Learned estimates of DFT results for possibly hypothetical materials (not first-principles results)

Task: estimate the ML-DFT (r2SCAN) result for Mg12Bi3As (space group P4/mmm).
Answer: cohesive energy with SOC 1.95 eV/atom

Q: What does ML-DFT (r2SCAN) give for Ca$_3$Pd$_4$Sb$_2$ (space group C2/m)?
A: The light transmittance τ$_v$ of a 10 nm layer is 33.0 %.